Note: every value here is a machine-learned estimate of the named method's result; none was calculated or measured. Some random noise has been added.

The ML-hybrid DFT (HSE06) attachment energy (one extra neutral interstitial joining a neutral cluster, positive if bound) for a monovacancy with one Bi substituted in its first shell in germanium with interstitial Fe attached is 2.91 eV.
We report the ML-hybrid DFT (HSE06) E_bind for neutral pair from neutral constituents (isolated defects minus complex) for the Co(i)–Mo(Ga) complex in GaN as 1.7 eV.
This section concerns copper(111)/anti-CdI2-structured diniobium carbide (01-11) with H at a coverage of 0.58 ML between film and substrate (remark: this method has passed no lab check, and failed one on pairs that react), whose relaxed work of separation (impurity left on the energetically preferred surface) in ML-r2SCAN+rVV10 is 2.7 J/m2.
For the indium(101)/rock salt-structured titanium nitride (110) interface after the addition of F at an areal density of 8.6 nm^-2 (remark: this method has passed no lab check, and failed one on pairs that react), the ML-r2SCAN+rVV10 work of separation after relaxation is about 0.5 J/m2.
The binding energy (positive if they attract) (between neutral defects) for a Mn–Ru defect pair (Mn_i–Ru_Ge) in zinc blende SiGe (No. 216, ordered arrangement of the alloy atoms), according to ML-hybrid DFT (HSE06), is about 1.8 eV.
Using ML-hybrid DFT (HSE06), we find that the binding energy of the complex for neutral defects (positive means attraction) for the Ag_Si–Cr_i center in Si (elemental silicon) is about 2.2 eV.
Question: For ML molybdenum ditelluride containing Ca on the Te sublattice and an added Ti atom on top of the layer as nearest neighbours, what is the binding energy (separated minus paired, all defects neutral) in ML-hybrid DFT (HSE06)? Answer: about 0.4 eV.
